Output of a DFT surrogate:

Crystal  Symmetry  Method  Static k value
magnesium hafnium vanadium oxide MgHfV2O6  P1  ML-r²SCAN+U and HSE06  15